Formula; Functional; Work of separation without relaxation [J/m^2]
PdTe2/1L PbI2 junction; ML-r2SCAN+rVV10; 0.2